amorphous Hf83Lu17 oxynitride with 38% N by ML-r2SCAN+rVV10 (remark: a learned potential made the glass) => formation energy -2.95 eV per atom
BaIrPt (space group P213), (110) surface plane by ML-r2SCAN+rVV10 => γ_surf 1.19 J m-2
Sr6Cu2N (space group P21/c), neutral V_Cu defect, in the copper-rich limit by ML-r2SCAN => formation energy E_f 0.18 eV
La8Pt4GeS3 (space group R-3m) by ML-r2SCAN+rVV10 => shear modulus of elasticity 29.3 GPa
ThAuAl2 (space group Cmcm), (132) surface plane by ML-r2SCAN => electron work function 3.82 eV
CrNi2Ir (space group Pnma), (011) surface plane by ML-r2SCAN => electron work function 4.45 eV
amorphous Sn70Ga20In10 oxide by ML-r2SCAN+rVV10 (remark: a learned potential made the glass) => mass density ρm 6.43 g/cc
tetragonal CdZnTe2 (100) [zincblende (110)] covered by rhombohedral Sb (0001) by ML-r2SCAN+rVV10 (remark: this method failed a lab check) => separation work 0.24 J m-2
Pb (001) on an YVO4 (110) substrate by ML-r2SCAN+rVV10 (remark: this method failed a lab check) => ideal work of separation (W_sep) 0.34 J m-2
Ba2LuNbO6 (space group P21/c), paired Lu-on-Ba and Ba-on-Lu antisites, charge: 0 by ML-r2SCAN => antisite pair formation energy (nearby sites) 3.43 eV
monoclinic HgCdO2 (11-1)/cation-ordered rock-salt Li3NbO4 (100) by ML-r2SCAN+rVV10 with HSE06 band edges => valence-band offset (HgCdO2 minus Li3NbO4) 0.92 eV
amorphous SiO2/HfO2 with a mixed-oxide dipole layer (75% Lu, 25% Pm) by ML-r2SCAN (remark: a learned potential made the glass; this method failed a lab check; the HfO2 is largely crystalline) => gate threshold voltage shift -0.315 V